A fitted model's guesses for known or invented materials.

RhO2 contact on BAs(001) by ML-r2SCAN with HSE06 band edges (remark: this method failed a lab check) => n-type SBH 1.5 eV
ScH2 on AlGaN2(0001) by ML-r2SCAN with HSE06 band edges (remark: this method failed a lab check) => n-type SBH 1.1 eV